Estimated by a model fitted to DFT

formula & symmetry & case & method & remark & result \\
\hline
theta-Al2O3 & - & B replacing an Al atom next to Zn substituting for Al & surrogate HSE06 & shallow levels aren't counted & (+2/+1) level measured from the valence band maximum 0 eV \\
ZrSiO4 & I41/amd & 1NN complex of a single Y atom replacing Zr with Cu at an interstitial site & ML-estimated HSE06 & shallow levels aren't counted & +2/+1 ionization level above the VBM 0.74 eV \\
Hf0.5Zr0.5O2 in hafnia's polar orthorhombic form, with Hf and Zr in alternate (001) planes & - & La on Zr's site next to Na on Hf's site & surrogate HSE06 & shallow levels aren't counted & transition level above valence band (-1/-2) 1.29 eV \\
wurtzite AlN & - & Fe on the Al site beside Cl substituting for N & surrogate HSE06 & shallow levels aren't counted & +2/+1 level below the conduction band minimum 3.88 eV \\
zinc-blende GaP & - & interstitial Co next to interstitial Li & estimated HSE06 & - & binding energy (positive if they attract) (between neutral defects) 0.65 eV \\
monoclinic HfO2 & - & complex of a single P atom replacing O and N at a site normally held by O at nearest-neighbour separation & surrogate HSE06 & - & binding energy (positive if they attract) (Fermi level at the conduction band's bottom) -0.17 eV \\
diamond & - & nearest-neighbour configuration of N occupying one C site and the Ga-on-C substitution & estimated HSE06 & shallow levels aren't counted & location of ε(-1/-2) above the valence band edge 5.23 eV \\
c-BN & - & La substituting for B adjacent to an interstitial vanadium atom & ML-HSE06 & - & binding energy of the complex ((La_B-vanadium_i)¹⁻ formed from La_B⁰ + vanadium_i¹⁻, isolated defects minus complex) 1.44 eV \\
β-Ga2O3 & - & Se on O's site next to interstitial Mn & estimated HSE06 & shallow levels aren't counted & E(+5/+3) − E_VBM 0.78 eV \\
α-quartz SiO2 & - & N at an O site paired with an O_i interstitial & ML-estimated HSE06 & - & binding energy (positive if they attract) (N_O(0) + O_i(0) → N_O–O_i(0)) 2.02 eV \\
ZnO & P63mc & -2 state of substitutional Sr on the Zn sublattice diffusing with a Zn vacancy, wurtzite & ML-predicted r2SCAN & - & hopping barrier for long-range diffusion 1.42 eV \\
TiO2 & I41/amd & interstitially diffusing Zr [+2], anatase & ML-predicted r2SCAN & - & long-range migration barrier 1.25 eV \\
4H-SiC & - & Sc at a site normally held by Si paired with the Ni interstitial at nearest-neighbour distance & ML-estimated HSE06 & shallow levels aren't counted & 0/-1 charge-state transition energy above the VBM 1.69 eV \\
GeO2 & P3121 & vanadium migration by the interstitial mechanism, α-quartz, charge 0 & ML-HSE06 hybrid DFT & - & migration barrier 1.1 eV \\
silicon & - & complex of Pd at a Si site and interstitial Si & surrogate HSE06 & - & binding energy of the complex formed via Pd_Si(-1) + Si_i(0) → Pd_Si–Si_i(-1) 2.36 eV \\
2H-MoS2 & - & one C atom in place of a host Mo atom in the first coordination shell of the Cr_i defect & surrogate HSE06 & shallow levels aren't counted & ε(+1/0) − E_V 0.17 eV \\
HfSiO4 & I41/amd & Mn migration by the interstitial mechanism, zircon-type, charge +1 & ML-r2SCAN & - & migration energy 0.56 eV \\
rhombohedral LaAlO3 & R-3c & Ba at a site normally held by La in the first coordination shell of the In_Al substitutional defect & ML-HSE06 & shallow levels aren't counted & +1/0 level relative to the VBM 0.26 eV \\
cubic Sc2O3 & - & complex of the Cu_i defect and Ta substituting for Sc at nearest-neighbour separation & estimated HSE06 & shallow levels aren't counted & -1/-2 thermodynamic level (from VBM) 5.61 eV \\
GaN & P63mc & Ta migration by the vacancy mechanism, wurtzite, on Ga's site, paired with a vacancy of Ga, charge -4 & estimated r2SCAN & - & energy barrier for diffusion (excluding formation) 2.3 eV \\
CuAu-type InGaAs2 & - & La replacing a Ga atom beside In at an As site, an ordered alloy & ML-estimated HSE06 & - & binding energy (positive if they attract) (In_As(+1) + La_Ga(0) + h⁺ → In_As–La_Ga(+2)) 0.32 eV \\
MgO & Fm-3m & Lu migration by the vacancy mechanism, rock-salt, on Mg's site, paired with a vacancy of Mg, charge -1 & surrogate r2SCAN & - & migration barrier 3.12 eV \\
baddeleyite (ZrO2) & - & P occupying one Zr site next to an interstitial F atom & estimated HSE06 & - & stabilization energy of the pair in P_Zr(+1) + F_i(-1) → P_Zr–F_i(0) 0.86 eV \\
ZrN & Fm-3m & vacancy-mediated Cr diffusion, rock-salt, on N's site, paired with a vacancy of N & ML-predicted r2SCAN & - & migration enthalpy 3.84 eV \\